Estimated by a model fitted to DFT

surrogate r2SCAN+rVV10 predicts that FeNi3 (110)/BaO2 (001) (remark: this method failed a lab check: work of separation) has an interface separation energy of 3.22 J m⁻².
surrogate r2SCAN+rVV10 gives In(101) on PdSi(011) (MnP structure) (remark: this method has passed no lab check, and failed one on pairs that react) a work of interfacial separation per unit area of 1.64 J m⁻².
surrogate r2SCAN+rVV10 predicts that TaS2 (0001)/Li3P (10-10) (remark: this method failed a lab check: work of separation) has an interface separation energy of 0.76 J m⁻².
surrogate r2SCAN+rVV10 predicts that HoS (100)/NdTe (100) has an interface separation energy of 0.86 J m⁻².
surrogate r2SCAN+rVV10 gives VB2 (10-12)/La2O2S (0001) (remark: this method failed a lab check: work of separation) an interface separation energy of 1.68 J m⁻².
surrogate r2SCAN+rVV10 predicts that Ca4As2O (101)/SrAgP (10-10) has an interface separation energy of 1.24 J m⁻².
surrogate r2SCAN+rVV10 predicts that YB12 (110)/InNbO4 (110) (remark: this method failed a lab check: work of separation) has an interface separation energy of 2.45 J m⁻².
surrogate r2SCAN+rVV10 predicts that InGa3N4 (010) [wurtzite (11-20)]/CoAsS (100) has an interface separation energy of 1.55 J m⁻².
surrogate r2SCAN+rVV10 gives Pm-3m LaPd3(110) on I41md TaP(101) an interface separation energy of 3.31 J m⁻².
surrogate r2SCAN+rVV10 gives Pd2Si (0001)/Li3N (11-20) (remark: this method failed a lab check: work of separation) an interface separation energy of 2.26 J m⁻².
surrogate r2SCAN+rVV10 predicts that RuO2 (100)/YNiSb (110) (remark: this method failed a lab check: work of separation) has an interface separation energy of 2.91 J m⁻².
surrogate r2SCAN+rVV10 predicts that Ni3Ge (111)/SnNb2O6 (100) (remark: this method failed a lab check: work of separation) has an interface separation energy of 0.87 J m⁻².
surrogate r2SCAN+rVV10 predicts that YB4 (110)/SrMg (100) has an interface separation energy of 2.72 J m⁻².
surrogate r2SCAN+rVV10 gives Mg (10-10)/ZrS2 (0001) (remark: this method failed a lab check: work of separation) an interface separation energy of 0.89 J m⁻².
surrogate r2SCAN+rVV10 gives IrSi (010)/MnSb (10-10) an interface separation energy of 2.19 J m⁻².
surrogate r2SCAN+rVV10 gives Bi (0001)/CoSi2 (111) an interface separation energy of 0.75 J m⁻².